Estimates, from a fitted model

# ML-estimated modulus of compression [GPa]; ML-estimated highest zone-centre phonon frequency [cm-1]; ML-estimated average atomic volume [Å³]; ML-estimated melting point [kelvin]
CoBr2O6 | 23.9 930 14.7 580
RbGeH5 | 10.1 1900 15.3 460
Y3CsSe3F4 | 47.5 420 22 1600
Ce3Sb4 | 64 180 30 1700
Lu2HfO5 | 153 740 13.7 2800
CdSb2Sn (#122) | 47.8 190 34 680
Zn3Si9N14 | 201 1000 10.7 2000
Ce(SO4)2 | 36.0 1300 13.6 830
Bi7Mo3 | 63 190 25 1000
Ca3SrTe4 (#65) | 40.1 190 33 2000
MgCa2N2 (#224) | 86 560 16.0 1600
PdPONbO4 | 75 1200 13.1 1300
As3Pb5BrO9 | 36.7 740 18.4 1000
Pd0.4Co0.6 | 186 260 12.7 1600
CaCo2Fe | 90 290 15.6 1300
Al2Mg | 62 290 18.7 980
CdC1.97O0.03N2 | 16.2 2300 20 470
Ga2IrTl8 | 44.2 160 26 570
Cr3LiCl10 | 21.6 420 22 760
Fe0.99Co0.01 | 161 300 11.8 1800
Ge(Cr3O4)2 | 175 680 10.4 2000
K2CuBr2N2O12 | 20.9 1400 15.0 590
SrBe4Ge3O11 | 123 1000 11.0 1700
SrPr2Ni2As4 | 73 230 22 1700
CrCuH2O5 | 40.5 2300 10.8 760
Cr3Zn6Ce2La3P15 | 81 400 19.2 1500
B2Dy2FeGa4 | 109 580 15.4 1500
Pd6Sn5 | 120 210 18.4 1100
Cu0.5Ag0.5AlTe2 | 49.0 320 28 1200
HRu | 261 820 8.0 1400
Mg3As6O11 (#164) | 46.3 820 14.2 970
CoGa2S4 | 43.4 430 19.9 1400